Surrogate-model predictions

According to ML-estimated HSE06, Ta_int^0 in β-Si3N4 has a migration barrier of 1.07 eV.

According to ML-predicted r2SCAN, interstitially diffusing Ga in the +1 charge state in rutile TiO2 has a hopping barrier for long-range diffusion of 0.89 eV.

According to surrogate HSE06, the O interstitial directly beside N at a site normally held by S in zinc-blende ZnS (remark: shallow levels aren't counted) has a -1/-3 charge-state transition energy above the VBM of 2.63 eV.

At the ML-estimated HSE06 level, Se substituting for O next to Sn substituting for Ga in β-Ga2O3 (remark: shallow levels aren't counted) shows a transition level below conduction band (+3/+1) of 3.19 eV.

At the surrogate HSE06 level, a complex of Fe at an Al site and Mn in place of one Al atom in w-AlN shows a binding energy (positive if they attract) (Fe_Al(0) + Mn_Al(-1) → Fe_Al–Mn_Al(-1)) of 0.29 eV.

According to surrogate HSE06, N on the O sublattice immediately neighbouring one Br atom in place of a host O atom in rutile SnO2 has a binding energy (positive if they attract) (Br_O(+1) + N_O(+2) → Br_O–N_O(+3)) of 0.08 eV.

At the ML-HSE06 level, the 1NN complex of substitutional Al on the C site with Na at an interstitial site in diamond shows an energy gain upon Al_C(0) + Na_i(+1) → Al_C–Na_i(+1) of 0.82 eV.

According to ML-HSE06, interstitial Na next to interstitial O in alpha-quartz SiO2 (P3221) (remark: shallow levels aren't counted) has a transition level below conduction band (0/-1) of 4.52 eV.

At the ML-hybrid DFT (HSE06) level, Sb on Si's site next to interstitial vanadium (V, which isn't a vacancy) in diamond cubic Si (Fd-3m) shows a binding energy ((Sb_Si-vanadium_i)⁰ from Sb_Si¹⁺ + vanadium_i⁰ + e⁻, positive if bound) of 0.34 eV.

At the ML-HSE06 level, the Zr monovacancy and substitutional In on the Si site on neighbouring sites in zircon, ZrSiO4 shows a binding energy (positive if they attract) (In_Si(-1) + v_Zr(-4) → In_Si–v_Zr(-5)) of -0.95 eV.

According to surrogate HSE06, the Ga_Sb-Sc_Ga pair in zinc-blende GaSb (F-43m) has a binding energy of the -1 complex of 0.25 eV.

At the surrogate HSE06 level, the 1NN complex of the Nb-on-Hf substitution with the Nb_Hf substitutional defect in monoclinic HfO2 (P21/c) (remark: shallow levels aren't counted) shows a 0/-1 ionization level above the VBM of 4.45 eV.

According to ML-r2SCAN, Cr on the N site paired with a N vacancy in TaN (WC-type) has a hopping barrier for long-range diffusion of 4.7 eV.

At the ML-estimated HSE06 level, the Au_Ge-Be_Si pair in SiGe, ordered as zinc blende (the real alloy is random) shows a binding energy (attraction positive) for Au_Ge(+1) + Be_Si(-2) → Au_Ge–Be_Si(-1) of 1.06 eV.

At the ML-estimated r2SCAN level, Ta interstitial in charge state 0 in Si2N2O (Cmc21) (orthorhombic) shows a rate-limiting migration barrier of 0.92 eV.

At the estimated HSE06 level, nitrogen replacing an arsenic atom paired with substitutional tungsten on the aluminum sublattice in zinc-blende AlAs shows a binding energy evaluated at the valence band's top of -0.09 eV.

At the surrogate HSE06 level, the first-neighbour pair formed by the H_i defect and one Ge atom in place of a host Cd atom in zinc-blende CdTe (F-43m) shows a complex binding energy, Ge_Cd(+2) + H_i(+1) → Ge_Cd–H_i(+3) of -0.44 eV.

At the ML-predicted HSE06 level, a complex of Ni replacing a Zr atom and an O interstitial in baddeleyite (ZrO2) shows a binding energy of the +1 complex of 1.07 eV.

At the ML-estimated HSE06 level, a nearest-neighbor pair of a tellurium atom occupying a nitrogen site and rhenium on the gallium site in wurtzite GaN (remark: shallow levels aren't counted) shows a +4/+3 level relative to the VBM of 0.16 eV.

According to surrogate r2SCAN, the 0 state of Te(O) diffusing via V(O) in rock-salt MgO has a long-range migration barrier of 4.94 eV.

At the surrogate HSE06 level, Cl substituting for O adjacent to Mg occupying one Al site in theta-Al2O3 shows a binding energy associated with Cl_O(+1) + Mg_Al(+1) → Cl_O–Mg_Al(+2) of 0.65 eV.

At the surrogate r2SCAN level, Te_i^+6 in GeO2 (P3121) (α-quartz) shows a migration barrier of 2.27 eV.

According to ML-predicted HSE06, F substituting for Ge paired with interstitial H in diamond-cubic Ge has a complex binding energy for total charge 0 of 2.35 eV.

According to estimated HSE06, the nearest-neighbour configuration of W substituting for In and an interstitial Be atom in bixbyite In2O3 (Ia-3) has a binding energy at E_F = the conduction band's bottom of -0.53 eV.

At the ML-HSE06 level, the first-neighbour pair formed by the Te-on-C substitution and one F atom in place of a host C atom in 4H-SiC shows a binding energy (positive if they attract) (between neutral defects) of 1.87 eV.

At the surrogate r2SCAN level, Hf(B) diffusing via V(B) in charge state 0 in zinc-blende BAs shows an activation energy for migration of 4 eV.

According to ML-estimated HSE06, Ni substituting for La paired with a H interstitial in hexagonal La2O3 (remark: shallow levels aren't counted) has a (+2/+1) level measured from the valence band maximum of 0.76 eV.

According to ML-HSE06, the Li_Sc-Na_Sc complex in cubic Sc2O3 (remark: shallow levels aren't counted) has a -3/-4 level, VBM-referenced of 2.09 eV.

According to estimated HSE06, the Zr-on-W substitution and Te substituting for S side by side in bulk 2H-WS2 has a charge-conserving binding energy for Te_S(0) + Zr_W(-1) → Te_S–Zr_W(-1) of 0.17 eV.

At the ML-predicted HSE06 level, Fe on In's site next to Ga on P's site in zinc-blende InP shows a binding energy (positive if they attract) (Fe_In(-1) + Ga_P(-1) → Fe_In–Ga_P(-2)) of 0.2 eV.

At the ML-predicted HSE06 level, one Br atom in place of a host O atom directly beside C at a site normally held by O in tetragonal SrTiO3 (I4/mcm) shows a fixed-charge binding energy (q = +1) of 0.3 eV.

At the ML-estimated HSE06 level, the Al-on-B substitution next to Na on the B sublattice in BN (F-43m) shows a binding energy (positive if they attract) (Al_B(0) + Na_B(-2) → Al_B–Na_B(-2)) of -0.16 eV.